ML-HSE06 hybrid DFT predicts that the (010) facet of ZnSb₂ (Pna2₁, no. 33) (from the bulk band edges) has an ionization potential of 4.78 eV. ML-r2SCAN meta-GGA predicts that the (010) surface of Mg2NbN3 (Imm2) (from the bulk band edges) has an ionization potential of 4.45 eV. ML-r2SCAN meta-GGA predicts that the (101) facet of Rb₂VO₂F₃ (Pnma, no. 62) (from the bulk band edges) has an ionization potential of 6.19 eV. ML-r2SCAN meta-GGA gives the (001) surface of PbGd2Se4 (P2/m) (from the bulk band edges) an ionization potential of 4.56 eV. ML-HSE06 hybrid DFT predicts that the (102) surface of Y3BiO7 (P-1) (from the bulk band edges) has an ionization potential of 7.27 eV. ML-HSE06 hybrid DFT predicts that the (031) facet of Cs₂CaY₂PtSe₆ (Ibam, no. 72) (from the bulk band edges) has an ionization potential of 4.79 eV. ML-r2SCAN meta-GGA gives the (001) surface of CaTi3O7 (P21/m) (from the bulk band edges) an ionization potential of 6.71 eV. ML-r2SCAN meta-GGA predicts that the (010) surface of Rb3Ba2UO6 (C2/m) (from the bulk band edges) has an ionization potential of 2.12 eV. ML-r2SCAN meta-GGA gives the (010) facet of Al₂GeO₄F₂ (Pnma, no. 62) (from the bulk band edges) an ionization potential of 10.13 eV. ML-HSE06 hybrid DFT predicts that the (101̄0) facet of AgAlO₂ (P6₃/mmc, no. 194) (from the bulk band edges) has an ionization potential of 6.43 eV. ML-r2SCAN meta-GGA gives the (120) facet of Cu₂FePS₄ (Pmn2₁, no. 31) (from the bulk band edges) an ionization potential of 5.22 eV. ML-HSE06 hybrid DFT predicts that the (111) facet of Zr₂₆RuO₅₄ (Fm3̄m, no. 225) (from the bulk band edges) has an ionization potential of 6.67 eV. ML-r2SCAN meta-GGA gives the (123̄2) facet of NaSbF₆ (R3̄, no. 148) (from the bulk band edges) an ionization potential of 10.79 eV. ML-HSE06 hybrid DFT predicts that the (100) surface of RbPbCl3 (P21/c) (from the bulk band edges) has an ionization potential of 6.50 eV. ML-r2SCAN+U gives the (110) facet of Ca₃FeO₄ (Cmmm, no. 65) (from the bulk band edges) an ionization potential of 3.30 eV. ML-r2SCAN meta-GGA gives the (001) facet of KOH (P2₁/c, no. 14) (from the bulk band edges) an ionization potential of 4.46 eV.